cubic CdSe(110)/hexagonal SrAgP(0001) / ML-r2SCAN+rVV10 with HSE06 band edges / valence band lineup (CdSe measured from SrAgP) -1.77 eV
P3121 Te(10-10) on Fm-3m Na2Te(111) / ML-r2SCAN+rVV10 with HSE06 band edges / valence band lineup (Te measured from Na2Te) 0.50 eV
Pm-3m TlCl(110) on R-3m NaErS2(10-14) / ML-r2SCAN+rVV10 with HSE06 band edges (remark: 4f levels left out) / valence band lineup (TlCl measured from NaErS2) -0.39 eV
P-3m1 HfS2(0001) on R-3m SrCN2(11-20) / ML-r2SCAN+rVV10 with HSE06 band edges / valence band lineup (HfS2 measured from SrCN2) -1.10 eV
cubic NaF(100)/trigonal Ge2Sb2Te5(0001) / ML-r2SCAN+rVV10 with HSE06 band edges / valence band lineup (NaF measured from Ge2Sb2Te5) -3.89 eV
monoclinic Ba2Bi2O5(100)/orthorhombic MgGeN2(100), fit 3 / ML-r2SCAN+rVV10 with HSE06 band edges / valence band lineup (Ba2Bi2O5 measured from MgGeN2) 0.11 eV
rhombohedral RbPrSe2(0001)/orthorhombic BiTaO4(110) / ML-r2SCAN+rVV10 with HSE06 band edges (remark: 4f levels left out) / valence band lineup (RbPrSe2 measured from BiTaO4) 3.23 eV
R-3m Bi2Te3(0001) on I-42m Cu2CdSnS4(001) / ML-r2SCAN+rVV10 with HSE06 band edges / valence band lineup (Bi2Te3 measured from Cu2CdSnS4) -0.23 eV
Cmcm TlI(001) on Pnna SnWO4(010), fit 3 / ML-r2SCAN+rVV10 with HSE06 band edges / valence band lineup (TlI measured from SnWO4) -0.04 eV
Pnma InSbS3(001) on I-42d CuGaS2(101) / ML-r2SCAN+rVV10 with HSE06 band edges / valence band lineup (InSbS3 measured from CuGaS2) -1.09 eV
orthorhombic perovskite BaTiO3(010)/cubic ThO2(110), fit 2 / ML-r2SCAN+rVV10 with HSE06 band edges / valence band lineup (BaTiO3 measured from ThO2) -0.22 eV
rhombohedral AlF3(01-12)/orthorhombic RuGa2(001) / ML-r2SCAN+rVV10 with HSE06 band edges / valence band lineup (AlF3 measured from RuGa2) -7.25 eV